Crystal & Space group & Method & Estimated minimum direct band gap with spin-orbit coupling [eV] \\
\hline
NaWVO6 & P21/c & ML-HSE06 & 4.08 \\
K3Na5GdCuI10 & C2 & ML-r2SCAN+rVV10 & 1.97 \\
ZrAl4C4 & I4/m & ML-HSE06 & 1.01 \\
K2Ga2SeS3 & Cm & ML-HSE06 & 3.57 \\
Sr6CaHf(GaS3)6 & R-3 & ML-HSE06 & 3.36 \\
AgTl3(SeO3)2 & P-3m1 & ML-HSE06 & 3.40 \\
BaTa2O6 & P-31m & ML-HSE06 & 5.96 \\
Ba2LaAlS5 & Pnma & ML-r2SCAN+rVV10 & 2.58 \\
Na6Y5Ti2Si6O27 & I-4 & ML-r2SCAN & 0.78 \\
NaCaTlSnCl6 & R3 & ML-HSE06 & 4.39 \\
Ac2O2(SeO4) & C2/c & ML-r2SCAN & 3.96 \\
LiSr3SbO6 & R-3c & ML-HSE06 & 5.30 \\
Ba5CeTiCu6Sn3Se18 & Pnma & ML-HSE06 & 1.24 \\
Tl3BiY2Te6 & C2/m & ML-r2SCAN & 0.83 \\
C12H14F2I4N2Pb & P-1 & ML-HSE06 & 2.50 \\
CaUO3Br & P21/m & ML-HSE06 & 3.20 \\
NaGaThCl6 & P42nm & ML-HSE06 & 4.74 \\
BiPdScSe3 & P21/m & ML-HSE06 & 0.68 \\
C10H9Cl4As3Pt & P21/m & ML-HSE06 & 2.78 \\
Sr2Te2S5 & P-1 & ML-r2SCAN+rVV10 & 0.74 \\
Sr3PbS4 & Pmmm & ML-r2SCAN+rVV10 & 1.98 \\
Gd2Zn(CrO4)2(SeO3)2 & P4/nmm & ML-GW (G0W0@r2SCAN) & 4.10 \\
BaCdO2 & P4/nmm & ML-GW (G0W0@r2SCAN) & 3.15 \\
Y2AgCuS4 & P-6m2 & ML-HSE06 & 3.06 \\
LaAcTa2O8 & I-4 & ML-HSE06 & 6.23 \\
AcLu3Tl6Bi2S12 & C2/m & ML-r2SCAN+rVV10 & 1.36 \\
elpasolite K2NaCoF6 & - & ML-HSE06 & 4.57 \\
Cd2SnN4 & P-1 & ML-HSE06 & 1.07 \\
Rb4OTe & Cmcm & ML-HSE06 & 1.94 \\
K2TlBiF6 & R3 & ML-HSE06 & 4.72 \\
K3NaTh2Te6 & C2/m & ML-r2SCAN+rVV10 & 2.03 \\
Na2Bi5O4F9 & R3 & ML-HSE06 & 4.42 \\